Values estimated by a neural network:

ML-DD-RSH-CAM run on rhombohedral AlGaZn3S6 (R3, rhombohedral), substitutional lithium on the zinc site (remark: further charges may be stable) finished: (+/0) thermodynamic transition level above the valence band edge = 0.5 eV
ML-r2SCAN+rVV10 run on monoclinic PaIn2Rb2Te4 (C2/m, monoclinic) finished: formation energy from the elements = -0.9 eV per atom
ML-r2SCAN+rVV10 with HSE06 band edges run on cubic InP(110)/tetragonal CuGaSe2(110) heterojunction finished: VBM of the film relative to the substrate = -0.2 eV
ML-r2SCAN+rVV10 run on triclinic GaTiO6As (P-1, triclinic) finished: bulk modulus B = 113 GPa
ML-r2SCAN run on BaY2S3 (P-3m1) (remark: without LO-TO splitting) finished: maximum zone-center phonon frequency (no LO-TO splitting) = 304 cm-1
ML-r2SCAN+rVV10 run on amorphous W0.73P0.18Y0.09Ox (remark: a learned potential made the glass) finished: mass per unit volume = 5.0 g/cm³
ML-r2SCAN+rVV10 run on Na3Bi2SbSe6 (Fd-3m) finished: conduction-band effective mass = 0.26 m_e
ML-r2SCAN run on Sc2W3O12 (Ia-3d) finished: formation energy from the elements = -2.8 eV per atom
ML-r2SCAN with HSE06 band edges run on La3Sn7 in contact with 3C-SiC(110) (remark: this method failed a lab check) finished: ΦBn = 0.7 eV
ML-r2SCAN+rVV10 run on C15H8OCl4 (P1), (101) surface finished: ionization potential (IP) = 5.8 eV
ML-HSE06+SOC run on InAs0.125P0.875/GaP0.5Sb0.5 on InP(001) (remark: this method failed a lab check) finished: CBM of the second layer relative to the first layer = 0.5 eV
ML-r2SCAN with HSE06 band edges run on orthorhombic ScMn3O6 (Ibca, orthorhombic), substitutional chlorine on the oxygen site, at the allowed chemical potentials that minimize its formation energy (remark: further charges may be stable) finished: formation energy for EF in the middle of the band gap = 1.8 eV
ML-r2SCAN+rVV10 run on K2BiInTe4 (R-3m) finished: predicted electronic band gap = 0.9 eV
ML-r2SCAN+U run on tetragonal Mn4Ca2Ge3F24 (P42/mnm, tetragonal), (111) facet finished: ionization potential (IP) = 6.6 eV
ML-r2SCAN+rVV10 run on amorphous Sc–Si–Te (32 at.% Sc, 30 at.% Si and 38 at.% Te) (remark: a learned potential made the glass) finished: energy of formation from the elements = -0.6 eV per atom
ML-r2SCAN run on Zr2OsPdSb2 (I-42d) finished: hole effective mass = 0.9 m_e
ML-r2SCAN run on tetragonal GaAl3Cu4Ba2 (P-4m2, tetragonal) finished: bulk modulus B = 55 GPa
ML-r2SCAN run on NaMoN2 (P63/mmc), neutral N vacancy, N-rich finished: formation energy E_f = 0.1 eV
ML-r2SCAN+rVV10 with HSE06 band edges run on monolayer SnSe on Rh(110) (remark: this method failed a lab check) finished: ΦBn = 0.6 eV
ML-r2SCAN with HSE06's shift run on amorphous Al0.72Ti0.19Te0.09Ox (remark: a learned potential made the glass; this method failed a lab check) finished: predicted optical band gap (Tauc) = 4.2 eV
an ML model of a dielectric-dependent hybrid+SOC run on PbTi0.25Sn0.75O3/BiSc0.75Al0.25O3 heterostructure, coherently strained to (001)-oriented KTaO3 (remark: this method failed a lab check) finished: CBM of the second layer relative to the first layer = 0.3 eV
ML-r2SCAN run on monoclinic TaYbO4 (C2/c, monoclinic) finished: conduction-band effective mass = 34 m_e
ML-r2SCAN+rVV10 with HSE06 band edges run on rhombohedral Sr2NI(0001)/cubic SrO(100) heterojunction finished: VBM of the film relative to the substrate = -1.2 eV
ML-r2SCAN run on orthorhombic Pd2MgSr (Pmma, orthorhombic) finished: predicted electronic band gap = 0.0 eV